Machine-learning estimates for possibly hypothetical materials (not calculations):

At the ML-r2SCAN level, the (110) surface of La₂O₃Se₂Si [#87] shows a VBM depth below vacuum of 5.7 eV.

According to ML-r2SCAN, LuRbTe₃Zn [#63] has a shear modulus of 13 GPa.

According to ML-r²SCAN+rVV10, C₂₀H₂₀N₂O₆ [#2] has a conduction-band effective mass of 6 m₀.

According to ML-r2SCAN, Ga₄Mg₂SiSn₂Zn₆ [#123] has a plasma frequency of 7.3 eV.

At the ML-r2SCAN level, the (10-10) surface of ScS [P63/mmc] shows an E_ad of H using r²SCAN of -1.0 eV.

According to ML-HSE06, glassy (SiO₂)₀.₇₅(La₂O₃)₀.₁₆₉(Y₂O₃)₀.₀₈₁ (remark: a learned potential made the glass) has a predicted E_g including tail states of 5.8 eV.

At the ML-r2SCAN level, Fe₂RhW [#123] shows a plasma frequency of 4.9 eV.

According to ML-DD-r²SCANH with spin-orbit coupling, IIn₂LiS₃ [#8] has a predicted bandgap of 2.8 eV.